| Formula | Functional | Remark | Result |
|---|---|---|---|
| SrHfO3/YScO3 heterostructure grown on SrZr0.75Sn0.25O3(001) | an ML model of a dielectric-dependent hybrid + spin-orbit coupling | this method failed a lab check | conduction band lineup (YScO3 measured from SrHfO3) 0.48 eV |
| KNb0.25Ta0.75O3/Ba0.5Sr0.5Sn0.5Ti0.5O3 heterostructure grown on SrTiO3(001) | an ML model of a dielectric-dependent hybrid + spin-orbit coupling | this method failed a lab check | conduction band lineup (Ba0.5Sr0.5Sn0.5Ti0.5O3 measured from KTa0.75Nb0.25O3) 1.67 eV |
| KSb0.25Ta0.75O3/Ca0.5Sr0.5ZrO3 heterostructure grown on SrTiO3(001) | an ML model of a dielectric-dependent hybrid + spin-orbit coupling | this method failed a lab check | conduction band lineup (Sr0.5Ca0.5ZrO3 measured from KTa0.75Sb0.25O3) 1.90 eV |
| KNb0.25Ta0.75O3/SrSnO3 heterostructure grown on LaScO3(001) | an ML model of a dielectric-dependent hybrid + spin-orbit coupling | this method failed a lab check | conduction band lineup (SrSnO3 measured from KTa0.75Nb0.25O3) 0.35 eV |